Rough figures, taken from calculations and perturbed at random.

Next is R-3m Bi2Se3(0001) on Pnma CuSbS2(001), where approximate r2SCAN+rVV10 puts the ideal work of separation at 0.2 J m⁻².
Result for a Pca21 HfO2(100)/Pca21 ZrO2(100) stack, approximate r2SCAN+rVV10 with HSE06 band edges level, valence band offset Ev(HfO2) − Ev(ZrO2): -0.1 eV.
The approximate HSE06 value of the binding energy (positive = bound) for EF at midgap for the C-H pair (C_As–H_i) in cubic BAs is 1.80 eV.
We consider the S-Zr pair (S_O–Zr_Ga) in monoclinic Ga2O3, for which the approximate r2SCAN lowest calculated energy vs. the NN pair (charge +1, separation 4.4 Å) is -0.6 eV.
Using approximate HSE06 + spin-orbit coupling, we find that the conduction band offset Ec(ZnTe) − Ec(MgS0.375Se0.625) for the interface of MgS1−xSex (x = 0.625) with ZnTe, (001) orientation, at the in-plane lattice constant of InP is about 0.51 eV.
Estimated (−1/−2) defect level below the bottom of the conduction band for the Ga-Ta pair (Ga_Hf–Ta_Hf) in ordered Hf0.5Zr0.5O2 (Pc, ordered mixed crystal) (approximate HSE06): about 0.51 eV.
In this work, the solute segregation energy ΔE_seg referenced to a bulk-like site in Si for substitutional C on Ge or Si sites at the Si0.75Ge0.25/Si(001) interface (at a coverage of 0.42 × 10¹⁴ atoms cm⁻²) (remark: the alloy is an ordered stand-in) at the approximate r2SCAN level is about 0.01 eV.
With exchange and correlation described by approximate HSE06 + spin-orbit coupling, the conduction band offset Ec(InAs) − Ec(Al0.75Ga0.25As0.1875Sb0.8125) for the interface of Al0.75Ga0.25As0.1875Sb0.8125 with InAs, (001) orientation, at the in-plane lattice constant of AlP0.125Sb0.875 is about -1.2 eV.
Applied to the Sn-H pair (Sn_C–H_i) in cubic diamond (C), approximate r2SCAN gives the (+1/0) defect level above the top of the valence band as about 1.6 eV.
